Predictions of a model fitted to DFT for possibly hypothetical materials.

[ML-r²SCAN, quasi-harmonic to first order] AlPdS (space group Pnma): mean linear thermal expansion coefficient at 300 K from r2SCAN = 9.4 ppm/°C
[ML-r²SCAN+rVV10, quasi-harmonic to first order] Ba3As2O8 (space group R-3m, rhombohedral): mean linear thermal expansion coefficient at 300 K from r2SCAN = 15.0 ppm/°C